Neural-network predictions for known or invented materials (not simulated directly).

When Tl4Sr8AlTa10ReO40 (P4/m) is calculated with ML-r²SCAN, the r2SCAN-calculated ε_inf is 4.78. We ran ML-r2SCAN+rVV10 on a neutral oxygen-site vacancy (V_O) in Ba5O4 (I4/m, No. 87) (oxygen chemical potential at its upper limit) and found that its formation energy E_f is 6.45 eV. When CsPO2Br2 (Cmcm) is calculated with ML-r2SCAN+rVV10, the m_h is 3.5 m_0. We ran ML-HSE06 + SOC on the HgMgSe (18.75% Hg)/In0.125Ga0.875As0.875P0.125 interface grown on GaAs0.5625Sb0.4375(110) (remark: this method failed a lab check) and found that its conduction band offset (In0.125Ga0.875As0.875P0.125 relative to Hg0.1875Mg0.8125Se) is -0.41 eV. We ran ML-r2SCAN with HSE06 band edges on the ScRe2/AlGaAs2(001) interface (remark: this method failed a lab check) and found that its n-type Schottky barrier height is 0.65 eV. We ran ML-r2SCAN with HSE06's shift on glassy hafnium silicon aluminum oxynitride (Si/(Hf+Si+Al) = 0.06, Al/(Hf+Si+Al) = 0.05, N/(N+O) = 0.43) (remark: a learned potential made the glass; this method failed a lab check) and found that its predicted optical band gap (Tauc) is 3.46 eV. We ran ML-HSE06 on C15H10N2S (P-1) and found that its predicted energy band gap is 2.98 eV. When Pnma Co2Si(001) on P-4m2 Si3Ge(112) [diamond structure (110)] is calculated with ML-r2SCAN+rVV10 with HSE06 band edges (remark: this method failed a lab check), the n-type Schottky barrier height is 0.42 eV. When the GaPSb (62.5% Sb)/In0.4375Al0.1875Ga0.375As interface grown on InP(001) is calculated with ML-HSE06 + SOC (remark: this method failed a lab check), the valence band offset (GaP0.375Sb0.625 relative to In0.4375Al0.1875Ga0.375As) is 0.48 eV. When the ZrSi/F-terminated diamond(001) interface is calculated with ML-r²SCAN, the interfacial energy per unit area (γ_int) is -2.19 J/m². We ran ML-r2SCAN+rVV10 with HSE06 band edges on Pd(001) on ThO2(111) (fluorite structure) and found that its n-type Schottky barrier height is 3.06 eV. We ran ML-r²SCAN on the Ta host with H solute at T = 600 K and found that its segregation free energy at grain boundaries (ΔF_seg) is -0.61 eV.